crystal  space group  functional  remark  highest optical phonon frequency at Γ [cm⁻¹]
Sc₃RuC₄  Immm  ML-r²SCAN  without LO-TO splitting  1096
H₈C₈Br₃N₁₂Cl  Pbca  ML-r²SCAN+rVV10  without LO-TO splitting  3496
Zn₂Ti₃O₈  Cm  ML-r²SCAN  without LO-TO splitting  749
ZrGe₃C₄  Cm  ML-r²SCAN  without LO-TO splitting  871
Zn₂WO₄  P4₁22  ML-r²SCAN+U  without LO-TO splitting  798
MnInCrO₄  Imma  ML-r²SCAN+U  without LO-TO splitting  635
ordered PtS₀.₈Se₀.₂  R3m  ML-r²SCAN+rVV10  without LO-TO splitting  444
BaSm₂PtO₅  P4/mbm  ML-r²SCAN  without LO-TO splitting  733